Machine-learning estimates, not calculations

- cubic CsAu (110) covered by hexagonal Cd (10-10): ML-predicted r²SCAN+rVV10 (remark: this method failed a lab check: work of separation) work of interfacial separation 0.75 J m-2